Machine-learning estimates, not calculations

With ML-DFT (r2SCAN), we obtain for migration of the vanadium interstitial in polar orthorhombic hafnium oxide (charge state +1) a migration barrier of 2.36 eV.
Calculations on the Be_Ga-O_i pair in InGaZnO4 [P2/m] (an ordered alloy) with ML-estimated HSE06 yield a binding energy of the complex formed via Be_Ga(+1) + O_i(+1) → Be_Ga–O_i(+2) of 1.03 eV.
With estimated HSE06, we obtain for B on Zn's site next to Lu on Zn's site in ZnTe [F-43m] a stabilization energy of the pair in B_Zn(-1) + Lu_Zn(+1) → B_Zn–Lu_Zn(0) of 0.66 eV.
Calculations on interstitial Cr directly beside Sn at a site normally held by Ge in zinc-blende SiGe (an ordered alloy) with ML-estimated HSE06 (remark: shallow levels aren't counted) yield a transition level below conduction band (+2/+1) of 0.99 eV.
Calculations on Na_Si bound to a nearest-neighbour Si vacancy in charge state +1 in Si [Fd-3m] (diamond-cubic) with ML-r2SCAN yield a migration enthalpy of 2.1 eV.
With estimated HSE06, we obtain for the Zr_Zn-V_Zn complex in wurtzite ZnO an energy lowering upon pairing, Zr_Zn(+2) + v_Zn(-1) → Zr_Zn–v_Zn(+1) of 1.54 eV.
With ML-estimated HSE06, we obtain for substitutional Mg on the Si site and the K interstitial on neighbouring sites in 4H-SiC [P63mc] a binding energy (positive if they attract) (Mg_Si(-1) + K_i(+1) → Mg_Si–K_i(0)) of 1 eV.
Calculations on interstitial F atoms carrying total charge -1 in TiO2 (rutile) with surrogate HSE06 yield a migration barrier of 0.58 eV.
Calculations on a complex of Sn on the Mg sublattice and C occupying one O site at nearest-neighbour separation in rock-salt MgO with ML-HSE06 yield a charge-conserving binding energy for C_O(+2) + Sn_Mg(+2) → C_O–Sn_Mg(+4) of -0.69 eV.
Calculations on the Ni_Zr-O_i pair in baddeleyite (ZrO2) with ML-HSE06 yield a binding energy (attraction positive) for Ni_Zr(-2) + O_i(0) → Ni_Zr–O_i(-2) of 0.59 eV.
Calculations on the nearest-neighbour configuration of one W atom in place of a host In atom and one As atom in place of a host O atom in bixbyite In2O3 with ML-estimated HSE06 (remark: shallow levels aren't counted) yield a +6/+4 thermodynamic level (from VBM) of 0.73 eV.
Calculations on Cu substituting for Ga paired with substitutional F on the O sublattice in β-Ga2O3 with estimated HSE06 (remark: shallow levels aren't counted) yield a thermodynamic charge transition level (+1/0) from the valence band of 1.19 eV.
With ML-r2SCAN, we obtain for Mn(i) carrying total charge 0 in HfSiO4 [I41/amd] (zircon-type) an activation energy for migration of 0.61 eV.
Calculations on Nb at a site normally held by Si as a nearest neighbour of substitutional Sr on the Si site in β-Si3N4 with estimated HSE06 yield a pair binding energy (Nb_Si(0) + Sr_Si(-2) → Nb_Si–Sr_Si(-2)) of 0.49 eV.
Calculations on the La_Al-Si_O pair in α-Al2O3 with surrogate HSE06 (remark: shallow levels aren't counted) yield a ε(0/-1) referenced to the valence band edge of 4.63 eV.
With surrogate HSE06, we obtain for zinc at a zirconium site beside lanthanum substituting for silicon in zircon, ZrSiO4 (remark: shallow levels aren't counted) a location of ε(0/-1) above the valence band edge of 1.19 eV.
With ML-HSE06, we obtain for an I_N substitution next to O replacing a N atom in wurtzite GaN (remark: shallow levels aren't counted) a (+3/+1) level measured from the valence band maximum of 2.44 eV.
With ML-HSE06, we obtain for beryllium at a germanium site next to a Hf_Ge substitution in α-quartz GeO2 [P3121] a binding energy (positive if they attract) (Be_Ge(-2) + Hf_Ge(0) → Be_Ge–Hf_Ge(-2)) of 0.27 eV.
With surrogate r2SCAN, we obtain for substitutional Sr on the Ga sublattice diffusing with a Ga vacancy with charge -4 in GaP (zinc-blende) a kinetic barrier to long-range diffusion of 2.4 eV.
Calculations on substitutional Zn on the Si site immediately neighbouring Y occupying one Si site in orthorhombic Si2N2O with surrogate HSE06 yield an energy lowering upon pairing, Y_Si(0) + Zn_Si(0) → Y_Si–Zn_Si(0) of 1.05 eV.
Calculations on a complex of N on the O sublattice and the Cd-on-Sc substitution at nearest-neighbour separation in bixbyite Sc2O3 with ML-estimated HSE06 yield an energy released by the reaction Cd_Sc(-1) + N_O(0) → Cd_Sc–N_O(-1) of 0.27 eV.
With surrogate HSE06, we obtain for a nearest-neighbor pair of tellurium replacing an oxygen atom and a Sn_Si substitution in α-quartz SiO2 a fixed-charge binding energy (q = +3) of 1.96 eV.
Calculations on the 0 state of interstitial Mg in C [Fd-3m] (diamond-cubic) with estimated HSE06 yield an energy barrier for diffusion (excluding formation) of 1.86 eV.
Calculations on Fe_i with charge +1 in BeO [P63mc] (wurtzite) with estimated r2SCAN yield a kinetic barrier to long-range diffusion of 0.98 eV.